In$_{2}$FeHf$_{6}$ [P-62m] was studied in ML-r²SCAN, where its ħω_p equals 3.20 eV.

a-Si-Y-Al-O-N (cation ratio Si:Y:Al = 77:16:7, N/(N+O) = 0.21) was studied in ML-HSE06 (remark: a learned potential made the glass), where its predicted electronic gap counting tail states equals 4.79 eV.

IrNiNaBr$_{6}$ [Cc] was studied in ML-HSE06, where its predicted band gap E$_{g}$ equals 2.72 eV.

Within ML-RPBE, an YLu$_{2}$S(10-13) slab [P6$_{3}$/mmc] is found to have a DFT (RPBE) adsorption energy for H* of -1.12 eV.

La6RhIr3 [P21/m] was studied in ML-PBEsol with spin–orbit coupling, where its resistivity ρ at 300 K equals 108 uOhm cm.

The (001) surface of Na4TeO5 [P-1] was studied in ML-r²SCAN+rVV10, where its surface energy equals 0.85 J/m².

Within ML-PBEsol, a SnTi$_{3}$C$_{2}$(10-11) slab [P6$_{3}$/mmc] is found to have a work function Φ of 3.86 eV.

Within ML-r²SCAN, BeNa$_{2}$SiO$_{4}$ [Pca2$_{1}$] is found to have an effective mass of electrons of 0.49 m0.

GaAgGe3Ru2Se [P-1] (temperature: 300) was studied in ML-r²SCAN+rVV10, where its average lattice thermal conductivity κ$_{L}$ at room temperature without isotope scattering (Boltzmann transport equation, r2SCAN) equals 3.4 W m-1 K-1.

Within ML-HSE06, the (110) surface of Gd2Ge2O7 [C2/m] (from the bulk band edges) is found to have an ionization potential of 7.87 eV.

The (001) surface of Ti2VGe6 [C222] was studied in ML-RPBE, where its DFT (RPBE) adsorption energy for N* equals -0.67 eV.

AgNbO3/Sr0.5Ca0.5Zr0.25Sn0.75O3 on BaTiO3(001) was studied in an ML model of a dielectric-dependent hybrid with spin–orbit coupling (remark: this method failed a lab check), where its valence-band offset (first layer minus the second layer) equals 1.45 eV.

Within ML-r²SCAN, quasi-harmonic to first order, Zr$_{4}$BeN$_{5}$ [Immm] is found to have a r2SCAN-calculated average linear thermal expansivity at room temperature of 7.6 10⁻⁶/K.

the PbSnO$_{3}$–BaZr$_{x}$Sn$_{1-x}$O$_{3}$ (x = 0.75) heterointerface, (001) orientation, at the in-plane lattice constant of BaHf$_{0.25}$Ti$_{0.75}$O$_{3}$ was studied in an ML model of a dielectric-dependent hybrid with spin–orbit coupling (remark: this method failed a lab check), where its valence-band offset (first layer minus the second layer) equals 0.88 eV.

a Sc$_{5}$Zr$_{5}$B$_{3}$As$_{3}$(100) slab [C2/m] was studied in ML-PBEsol, where its work function Φ equals 3.64 eV.

The (100) surface of BaAl4Sb2O12 [I4/m] (from the bulk band edges) was studied in ML-HSE06, where its ionization potential equals 8.01 eV.